Machine-learning estimates, not calculations

{"compound": "CaI2 (0001) (P-3m1)/Bi2SiO5 (100) (Cmc21) junction", "method": "ML-r2SCAN+rVV10", "work of separation per unit area [J m-2]": 0.18}
{"compound": "MgCu2 (100) (Fd-3m)/Co (110) (Fm-3m) junction", "method": "ML-r2SCAN+rVV10", "work of separation per unit area [J m-2]": 3.21}
{"compound": "Co2MnGe (100) (Fm-3m)/SrMg (100) (Pm-3m) junction", "method": "ML-r2SCAN+rVV10", "work of separation per unit area [J m-2]": 3.19}
{"compound": "I41/amd BaCu2O2(001) on Fm-3m CrN(100)", "method": "ML-r2SCAN+rVV10", "work of separation per unit area [J m-2]": 1.44}
{"compound": "RhTe (10-10) (P63/mmc)/CuGaSe2 (110) (I-42d) junction", "method": "ML-r2SCAN+rVV10", "remark": "this method failed a lab check: work of separation", "work of separation per unit area [J m-2]": 0.75}
{"compound": "Cmcm FeAl6(001) on Pm-3m TiTc(111)", "method": "ML-r2SCAN+rVV10", "work of separation per unit area [J m-2]": 4.82}
{"compound": "Ag (110) (Fm-3m)/ScPdSb (110) (F-43m) junction", "method": "ML-r2SCAN+rVV10", "remark": "this method failed a lab check: work of separation", "work of separation per unit area [J m-2]": 1.75}
{"compound": "NbP (103) (I41md)/TaN (10-10) (P-62m) junction", "method": "ML-r2SCAN+rVV10", "work of separation per unit area [J m-2]": 3.08}
{"compound": "Sc5Ge3 (10-11) (P63/mcm)/Bi2Te3 (0001) (R-3m) junction", "method": "ML-r2SCAN+rVV10", "remark": "this method failed a lab check: work of separation", "work of separation per unit area [J m-2]": 1.52}
{"compound": "Cmcm NbB(001) on I41/amd ScVO4(100)", "method": "ML-r2SCAN+rVV10", "remark": "this method failed a lab check: work of separation", "work of separation per unit area [J m-2]": 1.49}
{"compound": "Ta2Si (112) (I4/mcm)/LiGa (111) (Fd-3m) junction", "method": "ML-r2SCAN+rVV10", "work of separation per unit area [J m-2]": 2.2}
{"compound": "Fm-3m Ag(111) on R-3m KLaO2(0001)", "method": "ML-r2SCAN+rVV10", "remark": "this method failed a lab check: work of separation", "work of separation per unit area [J m-2]": 0.39}